Task: estimate the ML-G0W0 with spin-orbit coupling result for Ga3B3As8P (No. 115).
Answer: predicted band gap 0.80 eV

Q: What does ML-r2SCAN with HSE06 band edges give for Al on C's site in Mg2C (Fm-3m) (remark: further charges may be stable)?
A: The transition level above valence band (0/-1) is 1.09 eV.

Q: What does ML-r2SCAN+rVV10 give for amorphous Si60N18H14O8 at 2.879 g/cm³ (remark: a learned potential made the glass)?
A: The formation energy is -0.39 eV/atom.

Task: estimate the ML-r2SCAN result for the (010) face of nickel thorium nitride NiTh5N4 (No. 63).
Answer: work function 2.31 eV

Task: estimate the ML-r2SCAN result for the (101) surface of TlZrS2F (P21/m).
Answer: surface energy 0.19 J/m2

Task: estimate the ML-r2SCAN with HSE06 band edges result for P vacancy in Cu4SnP10 (R3m) (remark: further charges may be stable).
Answer: transition level above valence band (0/-1) 0.98 eV

Task: estimate the ML-r2SCAN+rVV10 with HSE06 band edges result for single-layer ZrNCl in contact with Pd (100) (remark: this method failed a lab check).
Answer: electron barrier 0.20 eV

Task: estimate the ML-r2SCAN result for the sodium barium aluminum sulfide NaBaAlS3 (No. 62) (temperature: 300).
Answer: mean lattice thermal conductivity with one isotope of each element at 300 K by the Boltzmann equation in r2SCAN 1.24 W/(m K)

Task: estimate the ML-r2SCAN+rVV10 result for non-crystalline C43H16Si41 (2.649 g/cc) (remark: a learned potential made the glass).
Answer: Young's modulus 255 GPa

Q: What does ML-r2SCAN with HSE06 band edges give for N at the S position (N(S)) in thorium neptunium sulfide Th4NpS10 (No. 87) (remark: further charges may be stable)?
A: The transition level above valence band (0/-1) is 0.46 eV.

Task: estimate the ML-r2SCAN+rVV10 with HSE06 band edges result for Pt (111)/BeO (10−10).
Answer: electron barrier 6.16 eV

Task: estimate the ML-r2SCAN result for YMoF6 (R-3).
Answer: predicted band gap 3.18 eV